{"formula": "cubic PtSn2(111) on top of monoclinic Ag2SiS3(10-1)", "xc": "ML-r2SCAN+rVV10", "interface dipole potential [eV]": -0.8}
{"formula": "α-GaF3(10-14) on top of rhombohedral BaTiO3(11-20)", "xc": "ML-r2SCAN+rVV10", "interface dipole potential [eV]": 3.1}
{"formula": "cubic ZnSe(110) on top of zircon-type TaBO4(100)", "xc": "ML-r2SCAN+rVV10", "interface dipole potential [eV]": 0.1}
{"formula": "tetragonal SnO(001) on top of wolframite-type InNbO4(010)", "xc": "ML-r2SCAN+rVV10", "interface dipole potential [eV]": -0.7}
{"formula": "Fd-3m MgAl2O4(110) on Pbcm CaNb2O4(100)", "xc": "ML-r2SCAN+rVV10", "interface dipole potential [eV]": -0.4}
{"formula": "Cmc21 Cs2S3(010) on P4/mmm Ca3BN3(110)", "xc": "ML-r2SCAN+rVV10", "interface dipole potential [eV]": -0.9}
{"formula": "cubic NaBr(100) on top of tetragonal PbClF(001)", "xc": "ML-r2SCAN+rVV10", "interface dipole potential [eV]": -0.4}
{"formula": "CsCl-type VTc(100) on top of orthorhombic Pb2OClF(010)", "xc": "ML-r2SCAN+rVV10", "interface dipole potential [eV]": -0.4}
{"formula": "rhombohedral B6P(0001) on top of trigonal La2O2S(0001)", "xc": "ML-r2SCAN+rVV10", "interface dipole potential [eV]": 2.6}
{"formula": "cubic HfO2(110) on top of orthorhombic K2SO4(010)", "xc": "ML-r2SCAN+rVV10", "interface dipole potential [eV]": 0.5}
{"formula": "P-3m1 Ge2Sb2Te5(0001) on P-4m2 CdZnTe2(100) [zincblende (110)]", "xc": "ML-r2SCAN+rVV10", "interface dipole potential [eV]": -0.1}
{"formula": "monoclinic Nb2Se3(10-1) on top of rutile-type CoF2(100)", "xc": "ML-r2SCAN+rVV10", "interface dipole potential [eV]": -0.5}
{"formula": "face-centered cubic Rh(111) on top of triclinic Ca2V2O7(001)", "xc": "ML-r2SCAN+rVV10", "interface dipole potential [eV]": 0.9}
{"formula": "monoclinic Y2Si2O7(110) on top of rhombohedral InF3(01-12)", "xc": "ML-r2SCAN+rVV10", "interface dipole potential [eV]": -1.3}
{"formula": "Pbca PdS2(001) on P-1 Nb2Se9(010)", "xc": "ML-r2SCAN+rVV10", "interface dipole potential [eV]": 0.0}
{"formula": "R3m Ga3PO7(11-20) on Fdd2 Ba3P4(110)", "xc": "ML-r2SCAN+rVV10", "interface dipole potential [eV]": 1.8}
{"formula": "hexagonal CdSe(11-20) on top of cubic RbCl(100)", "xc": "ML-r2SCAN+rVV10", "interface dipole potential [eV]": 1.3}
{"formula": "body-centered cubic Ta(100) on top of hexagonal BN(0001)", "xc": "ML-r2SCAN+rVV10", "interface dipole potential [eV]": 1.2}
{"formula": "cubic ScAl3(100) on top of orthorhombic SrBi2Ta2O9(100)", "xc": "ML-r2SCAN+rVV10", "interface dipole potential [eV]": -1.5}
{"formula": "cubic AgBr(100) on top of tetragonal NiF2(101)", "xc": "ML-r2SCAN+rVV10", "interface dipole potential [eV]": -0.6}
{"formula": "orthorhombic PbCl2(100) on top of cubic RbI(100)", "xc": "ML-r2SCAN+rVV10", "interface dipole potential [eV]": 0.9}
{"formula": "orthorhombic AuSn4(010) on top of cubic Y3Al5O12(100)", "xc": "ML-r2SCAN+rVV10", "interface dipole potential [eV]": 0.9}
{"formula": "α-Li2O(111) on top of wurtzite-stannite Cu2HgSiS4(010)", "xc": "ML-r2SCAN+rVV10", "interface dipole potential [eV]": -0.7}
{"formula": "hexagonal Ti2AlC(0001) on top of hexagonal NiS(11-20), lattice match 3", "xc": "ML-r2SCAN+rVV10", "interface dipole potential [eV]": -0.7}
{"formula": "P21/c La2Si2O7(011) on I-42d CuGaS2(101)", "xc": "ML-r2SCAN+rVV10", "interface dipole potential [eV]": -2.4}
{"formula": "cubic InAs(110) on top of cubic pyrochlore Ca2Ta2O7(110)", "xc": "ML-r2SCAN+rVV10", "interface dipole potential [eV]": 0.7}
{"formula": "cubic BaZrO3(100) on top of rhombohedral Al2O3(0001), lattice match 2", "xc": "ML-r2SCAN+rVV10", "interface dipole potential [eV]": -0.6}
{"formula": "tetragonal VNi3(001) on top of cubic Ge(100), lattice match 3", "xc": "ML-r2SCAN+rVV10", "interface dipole potential [eV]": 0.3}
{"formula": "orthorhombic NiSi(011) on top of rhombohedral CdCl2(0001)", "xc": "ML-r2SCAN+rVV10", "interface dipole potential [eV]": 0.3}
{"formula": "tetragonal MgF2(110) on top of tetragonal TbPO4(100)", "xc": "ML-r2SCAN+rVV10", "interface dipole potential [eV]": 0.5}
{"formula": "P-3m1 MgCl2(0001) on Pnma YF3(010)", "xc": "ML-r2SCAN+rVV10", "interface dipole potential [eV]": -0.2}
{"formula": "orthorhombic AlInN2(100) [wurtzite (11-20)] on top of orthorhombic SrHfO3(001)", "xc": "ML-r2SCAN+rVV10", "interface dipole potential [eV]": 0.9}